Rough figures, taken from calculations and perturbed at random

ordered Hf0.5Zr0.5O2 (space group Pc), missing hafnium atom paired with a fluorine dopant on an oxygen site (VHf–FO), ordered alloy phase by approximate hybrid DFT (HSE06) (remark: F_O–v_Hf can rearrange into a lower defect; v_Hf can rearrange into a lower defect) => binding energy E_b (positive = bound) for Fermi level in the middle of the gap 1.47 eV
Al2 O3 (space group R-3c), Ru_i migration, corundum, singly positive, unpaired electrons: 1 by approximate hybrid DFT (HSE06) => migration barrier within the (0 0 1) plane 2.87 eV
monoclinic HfO2, nitrogen dopant on an oxygen site paired with a calcium dopant on a hafnium site (NO–CaHf) by approximate hybrid DFT (HSE06) => binding energy E_b (positive = bound) for Ca_Hf²⁻ + N_O⁴⁺ ⇌ (Ca_Hf-N_O)²⁺ 2.44 eV
4H-SiC, missing silicon atom paired with a phosphorus dopant on a silicon site (VSi–PSi) by approximate hybrid DFT (HSE06) (remark: P_Si–v_Si can rearrange into a lower defect) => (2−/3−) defect level above the top of the valence band 2.55 eV
wurtzite GaN (space group P63mc), manganese dopant on a gallium site paired with a germanium dopant on a gallium site (MnGa–GeGa) by approximate hybrid DFT (HSE06) => binding energy E_b (positive = bound) for Ge_Ga⁺ + Mn_Ga⁰ ⇌ (Ge_Ga-Mn_Ga)⁺ 0.33 eV
Mg1 O1 (space group Fm-3m), gallium dopant on a magnesium site (GaMg) by approximate hybrid DFT (HSE06) => (+/−) defect level above the top of the valence band 5.37 eV
monoclinic ZrO2 (space group P21/c), nitrogen dopant on an oxygen site paired with a hafnium dopant on a zirconium site (NO–HfZr) by approximate hybrid DFT (HSE06) (remark: Hf_Zr–N_O(+5) may not be converged) => (5+/4+) defect level above the top of the valence band 0.52 eV
beta-Ga2O3, tin dopant on a gallium site paired with a sulfur dopant on an oxygen site (SnGa–SO) by approximate hybrid DFT (HSE06) (remark: S_O–Sn_Ga(+5) may not be converged; S_O(+4) may not be converged; the host may rearrange around S_O(+4)) => binding energy E_b (positive = bound) for S_O⁴⁺ + Sn_Ga⁺ ⇌ (S_O-Sn_Ga)⁵⁺ -2.06 eV
diamond cubic Si (space group Fd-3m), Au on Si's site next to Ga on Si's site by approximate hybrid DFT (HSE06) => (0/−) defect level above the top of the valence band 0.33 eV
Ge (space group Fd-3m), diffusion of the Ga_Ge-v_Ge complex, diamond-cubic, doubly negative, unpaired electrons: 1 by approximate hybrid DFT (HSE06) (remark: The final single points moved r2SCAN's barrier by -0.14 eV, so it depends on the k-points, or on which electronic state a run finds; At the lowest form or the saddle a carrier is only weakly bound, and spreads over much of the supercell; The program warned of excitonic_instability at the lowest form or on the highest hop, so an electronic state may not be the lowest) => E_m (3D) 0.69 eV